formula	theory	remark	valence band step from β-Al₁.₂₅Ga₀.₇₅O₃ to β-Al₀.₅Ga₁.₅O₃ [eV]
β-Ga₁.₅Al₀.₅O₃/β-Ga₀.₇₅Al₁.₂₅O₃ heterojunction, pseudomorphic on β-Al₀.₅Ga₁.₅O₃(−201)	an ML model of a dielectric-dependent hybrid+SOC	this method failed a lab check	0.26